Estimates from a network trained on simulations for real and hypothetical materials.

When Sc2AsP (space group #143) is calculated with ML-r2SCAN+rVV10, the estimated band gap Eg is 0.00 eV.